## Rb2CaH4(001) (I4/mmm) on a PbCl2(101) (Pnma) substrate
ML-r2SCAN+rVV10 with HSE06 band edges results
valence band offset Ev(Rb2CaH4) − Ev(PbCl2): 1.78 eV

## (10-10)-oriented hexagonal YIn3C3 surface (P63/mmc, No. 194)
ML-DFT (r2SCAN) results
ionization energy: 3.97 eV

## CoAl(110) coating on CaF2(110)
ML-r2SCAN+rVV10 results
remark: this method failed a lab check
work of separation (WoS): 0.53 J m-2

## rhombohedral SrIn2ZrN4 (R-3m, No. 166)
ML-DFT (r2SCAN) results
ion-clamped dielectric constant (r²SCAN): 7.85

## orthorhombic Sr3ZnIn (Cmcm, No. 63)
ML-DFT (r2SCAN) results
plasma frequency ωp: 3.01 eV

## Zn0.9375Mg0.0625Se/In0.25Ga0.75As0.75P0.25 on AlP(001)
ML-HSE06+SOC results
remark: this method failed a lab check
conduction band offset Ec(In0.25Ga0.75As0.75P0.25) − Ec(Zn0.9375Mg0.0625Se): -0.12 eV

## Nb(110) coating on VC(001)
ML-r2SCAN+rVV10 results
remark: this method failed a lab check
work of separation (WoS): 4.04 J m-2

## NiSi2 contact on AlGaN2(000-1)
ML-DFT (r2SCAN) results
energy per unit interface area: 1.14 J m-2

## AlP1−xSbx (x = 0.75)/InAs1−xPx (x = 0.75) heterostructure, strained to InP (001)
ML-HSE06+SOC results
remark: this method failed a lab check
valence band offset Ev(AlP0.25Sb0.75) − Ev(InAs0.25P0.75): 0.49 eV

## La4O4Te3 (Amm2), (100) surface, from the bulk band edges
ML-DFT (r2SCAN) results
ionization energy: 4.31 eV

## orthorhombic SbOF (Pnma, No. 62)
ML-r2SCAN+rVV10 results
remark: without LO-TO splitting
highest Γ-point phonon frequency: 674 cm^-1

## (001)-oriented orthorhombic TlTaSe3 surface (P212121, No. 19)
ML-r2SCAN+rVV10 results
ionization energy: 5.37 eV